Surrogate-model predictions

With ML-HSE06, we obtain for Se on Si's site next to interstitial Fe in diamond cubic Si (Fd-3m) an E_bind (Se_Si (q = +1) + Fe_i (q = +1) -> (Se_Si-Fe_i) (q = +2), > 0 is attractive) of 0.16 eV.